Surrogate-model predictions

| formula | symmetry | system | functional | result |
|---|---|---|---|---|
| 4H-SiC | P6<sub>3</sub>mc | vanadium substituting for silicon next to chromium at an interstitial site | estimated hybrid DFT (HSE06) | binding energy (positive if they attract) (vanadium_Si(-1) + Cr_i(0) → vanadium_Si–Cr_i(-1)) 1.23 eV |
| ZnTe | F-43m | nitrogen substituting for tellurium next to lithium at an interstitial site | ML-hybrid DFT (HSE06) | binding energy (positive if they attract) (N_Te(-1) + Li_i(+1) → N_Te–Li_i(0)) 0.54 eV |
| beta-Ga2O3 | C2/m | Fe on Ga's site next to Hf on Ga's site | ML-predicted hybrid DFT (HSE06) | binding energy (positive if they attract) (Fermi level at the host's own trapped hole's level) -0.34 eV |
| c-In<sub>2</sub>O<sub>3</sub> | - | fluorine substituting for oxygen next to silicon substituting for oxygen | ML-estimated hybrid DFT (HSE06) | binding energy (positive if they attract) (F_O(+1) + Si_O(+4) → F_O–Si_O(+5)) -0.94 eV |
| α-Al2O3 | R-3c | Sn on Al's site next to interstitial N | ML-predicted hybrid DFT (HSE06) | binding energy (positive if they attract) (Sn_Al(+1) + N_i(+1) → Sn_Al–N_i(+2)) -0.28 eV |
| alpha-quartz SiO<sub>2</sub> | - | hydrogen at an interstitial site next to potassium at an interstitial site | surrogate hybrid DFT (HSE06) | binding energy (positive if they attract) (Fermi level at the conduction band's bottom) -0.38 eV |
| monoclinic ZrO2 | P21/c | Sn on Zr's site next to interstitial Na | ML-predicted hybrid DFT (HSE06) | binding energy (positive if they attract) (between neutral defects) 1.13 eV |
| molybdenite (MoS<sub>2</sub>) | P6<sub>3</sub>/mmc | silicon substituting for molybdenum next to carbon at an interstitial site | ML-predicted hybrid DFT (HSE06) | binding energy (positive if they attract) (Si_Mo(-1) + C_i(+1) → Si_Mo–C_i(0)) 2.96 eV |
| 3C-GaP | - | cobalt at an interstitial site next to hydrogen at an interstitial site | estimated hybrid DFT (HSE06) | binding energy (positive if they attract) (Co_i(+1) + H_i(+1) → Co_i–H_i(+2)) -0.14 eV |
| HfZrO4 | Pc | Cu on Zr's site next to Li on Zr's site, an ordered alloy | ML-hybrid DFT (HSE06) | binding energy (positive if they attract) (Cu_Zr(-3) + Li_Zr(-3) → Cu_Zr–Li_Zr(-6)) -0.93 eV |
| cubic ZnSe | - | beryllium substituting for zinc next to hydrogen at an interstitial site | ML-predicted hybrid DFT (HSE06) | binding energy (positive if they attract) (between neutral defects) 0.29 eV |
| InGaZnO<sub>4</sub> | P2/m | titanium substituting for zinc next to beryllium at an interstitial site, an ordered alloy | surrogate hybrid DFT (HSE06) | binding energy (positive if they attract) (Ti_Zn(+2) + Be_i(+2) + 2 e⁻ → Ti_Zn–Be_i(+2)) -0.87 eV |
| zircon-type HfSiO<sub>4</sub> | - | carbon substituting for oxygen next to sodium at an interstitial site | ML-hybrid DFT (HSE06) | binding energy (positive if they attract) (C_O(-2) + Na_i(+1) → C_O–Na_i(-1)) 1.65 eV |
| diamond cubic Si | Fd-3m | Na on Si's site next to Sn on Si's site | ML-hybrid DFT (HSE06) | binding energy (positive if they attract) (Na_Si(-1) + Sn_Si(0) → Na_Si–Sn_Si(-1)) 0.39 eV |
| wurtzite AlN | P63mc | In on Al's site next to Mg on Al's site | ML-predicted hybrid DFT (HSE06) | binding energy (positive if they attract) (between neutral defects) 0 eV |
| m-HfO<sub>2</sub> | - | lithium substituting for hafnium next to nitrogen substituting for oxygen | estimated hybrid DFT (HSE06) | binding energy (positive if they attract) (Li_Hf(-1) + N_O(+1) → Li_Hf–N_O(0)) 3.47 eV |